# Values estimated by a neural network for materials that may not exist (not simulated directly)

Q: What does ML-GW (G0W0 from r2SCAN) give for Ca4SiP5 in Pna2_1?
A: The predicted band gap is 1.46 eV.

Q: What does ML-DFT-HSE06 give for Ti2Se2S in R-3m?
A: The predicted band gap is 0.00 eV.

Task: estimate the ML-DFT-HSE06 result for B15SSe16 in Cm.
Answer: predicted band gap 2.16 eV

Task: estimate the ML-DFT-HSE06 result for AgBaNaH4 in P4/nbm.
Answer: predicted band gap 2.61 eV

Task: estimate the ML-DD-RSH-CAM with spin-orbit coupling result for SrAl2Te2SeS in R3m.
Answer: predicted band gap 2.95 eV

Q: What does ML-DFT-HSE06 give for Cs2KLaSc2S6 in I4mm?
A: The predicted band gap is 2.70 eV.

Q: What does ML-DFT-HSE06 give for Sc2TlKS4 in P-6m2?
A: The predicted band gap is 2.18 eV.

Task: estimate the ML-DFT-HSE06 result for Au4AgSc in C2/m.
Answer: predicted band gap 0.00 eV

Q: What does ML-DFT-HSE06 give for Ag2Cu2U in I4/mmm?
A: The predicted band gap is 0.00 eV.

Task: estimate the ML-DFT-HSE06 result for Cu2RbSiS2F3 in P-4.
Answer: predicted band gap 2.87 eV

Q: What does ML-DFT-HSE06 give for SnH13C20N2O in P4/mmm?
A: The predicted band gap is 0.50 eV.

Q: What does ML-DFT-HSE06 give for Ba2NbCuSbOsO10 in C2/m?
A: The predicted band gap is 1.78 eV.